AgCuAl₂As₄ (I-42m, No. 121) / ML-DFT-r2SCAN / r2SCAN-BTE orientationally averaged lattice thermal conductivity at 300 K in the isotopically pure limit: 4.0 W m-1 K-1
YCr12Bi3 (Pmmm) / ML-DFT-r2SCAN / plasma frequency: 1.44 eV
amorphous Si₀.₄₆Ta₀.₄₄Ti₀.₁O₁.₄₂₈N₀.₅₂₈ / ML-DFT-r2SCAN (remark: a learned potential made the glass) / formation energy per atom (ΔEf): -2.35 eV atom⁻¹
Ni3Sn4 (C2/m) / ML-DFT-r2SCAN / plasma frequency: 5.00 eV
Ba3Al2O5Te (P213) / ML-DFT-HSE06 / predicted E_gap: 3.40 eV
B3N on amorphous SiO2 / ML-DFT-r2SCAN (remark: a learned potential made the glass; this method failed a lab check) / Φm,eff: 4.11 eV
Ca₃Mg₂Te₂OsS₅O₈ (Pbam, No. 55) / ML-DFT-r2SCAN / hole effective mass mh*: 4.3 m₀
Sr2ZrO4 (Pbam) / ML-r²SCANh (remark: without LO-TO splitting) / highest optical phonon frequency at Γ: 623 1/cm
SbAsSe₃ (P3₁, No. 144), (01-13) slab / ML-r²SCAN+rVV10 / surface energy γ: 0.27 J m-2
Ni9MnO10 (C2/m) / ML-r²SCAN+U / predicted E_gap: 2.48 eV
TlY₂BiO₇ (P-1, No. 2) / ML-DFT-r2SCAN / CBM effective mass: 0.48 m₀
SrPa₂O₆ (Imm2, No. 44), (010) slab / an ML model of the study of adsorption in HSE06+D4 (starting from r²SCAN's structures) / energy change on hydrogen adsorption using the HSE06 hybrid functional with Grimme's D4 dispersion: 0.28 eV
film of HoTe (100) [Fm-3m] on InSe (0001) [P-6m2] / ML-r²SCAN+rVV10 with HSE06 band edges (remark: this method failed a lab check; 4f levels left out) / Schottky barrier Φn: 0.09 eV
Pd (001)/ilmenite-structured MgTiO₃ (0001) interface / ML-r²SCAN+rVV10 with HSE06 band edges / Schottky barrier Φn: 2.52 eV
amorphous Zr₀.₃₆Al₀.₂₈Si₀.₂₂La₀.₁₄O₀.₄₂₇N₀.₉₀₈ / ML-r²SCAN+rVV10 (remark: a learned potential made the glass) / formation energy per atom (E_form): -2.06 eV atom⁻¹
Pb₀.₅Ba₀.₅ZrO₃/KSb₀.₅Nb₀.₅O₃ heterojunction grown on SrTiO₃(001) / an ML model of a dielectric-dependent hybrid with spin–orbit coupling (remark: this method failed a lab check) / barrier height for electrons going from Ba₀.₅Pb₀.₅ZrO₃ to KNb₀.₅Sb₀.₅O₃: -0.33 eV